Surrogate-model predictions

wurtzite GaN (space group P63mc), B_Ga-Co_i complex by ML-estimated HSE06 → association energy for B_Ga(0) + Co_i(+2) → B_Ga–Co_i(+2) 0.95 eV